According to ML-r2SCAN, tetragonal Rh<sub>4</sub>In<sub>2</sub>Zn<sub>3</sub> in #139 has a shear modulus of 66 GPa. At the ML-r2SCAN level, orthorhombic Cs<sub>2</sub>ZnPb in #63 shows a predicted band gap of 0.54 eV. At the ML-r2SCAN and r2SCAN+rVV10 level, triclinic K<sub>4</sub>Mg<sub>7</sub>Bi<sub>3</sub>As<sub>3</sub> in #1 shows a static permittivity of 13.3. According to ML-r2SCAN+rVV10, monoclinic Cs<sub>2</sub>SrZn<sub>2</sub>S<sub>4</sub> in #12 has a bulk modulus of 34.1 GPa. According to ML-HSE06, amorphous Si<sub>0.4</sub>Mg<sub>0.4</sub>La<sub>0.2</sub>O<sub>0.93</sub>N<sub>0.38</sub> (remark: a learned potential made the glass) has a predicted gap with tail states of 4.02 eV. According to ML-r2SCAN, Cu<sub>49</sub>Mn<sub>23</sub>Si<sub>28</sub> glass (remark: a learned potential made the glass) has a density of 6.76 g/cm³. At the ML-HSE06+SOC level, the Ge<sub>0.71875</sub>Si<sub>0.28125</sub>–Ge<sub>0.40625</sub>Si<sub>0.59375</sub> heterointerface, strained to Si<sub>0.875</sub>Sn<sub>0.125</sub> (001) (remark: this method failed a lab check) shows an electron barrier from the first layer into the second of -0.27 eV. According to ML-HSE06, monoclinic AgSnSeO<sub>6</sub> in #15 has an electronic permittivity of 5.28. At the ML-r2SCAN level, K11Gd2Re3H26 in P-1 shows a mean electron mass of 3.3 m_e. According to ML-r2SCAN, orthorhombic LiMgGeOsSe<sub>6</sub> in #34 has an energy of formation of -0.62 eV/atom. At the ML-r2SCAN level, a dilute Hf solute in Cr in Im-3m shows a heat of solution from its element of 1.44 eV. According to ML-HSE06, monoclinic CrAc(PO<sub>4</sub>)<sub>2</sub> in #12 has a predicted band gap of 4.75 eV. According to ML-r2SCAN, a (001)-oriented orthorhombic BaSnO<sub>3</sub> surface in #19 (from the bulk band edges) has an ionization energy of 5.70 eV. According to ML-r2SCAN+rVV10, the NbZnTe<sub>2</sub> homobilayer (remark: this method failed a lab check) has a work of separation of 0.359 J/m². At the ML-r2SCAN+rVV10 level, amorphous 37.2Ta<sub>2</sub>O<sub>5</sub>-17.8Nb<sub>2</sub>O<sub>5</sub>-26.4ZrO<sub>2</sub>-18.6GeO<sub>2</sub> (mol%) (remark: a learned potential made the glass) shows a formation energy of -2.94 eV/atom. At the ML-r2SCAN+rVV10 level, the C2/m Nb<sub>2</sub>Se (001)/Pm-3m BaMoO<sub>3</sub> (111) interface (remark: this method failed a lab check) shows a work of separation of 1.78 J/m².